Surrogate-model predictions

SrTa2O6(100)/Sb2S3(100)
functional: surrogate r2SCAN+rVV10
work of separation: 0.56 J/m²

V(110)/SrGa4(112)
functional: surrogate r2SCAN+rVV10
work of separation: 2.88 J/m²